Machine-learning estimates, not calculations

estimated HSE06 predicts that Zn on Al's site next to interstitial Co in α-Al2O3 (remark: shallow levels aren't counted) has a thermodynamic charge transition level (+1/0) from the valence band of 3.85 eV.
estimated HSE06 gives the Br_O-Na_Ga pair in β-Ga2O3 (remark: shallow levels aren't counted) an energy of the +1/0 transition above the valence band top of 1.1 eV.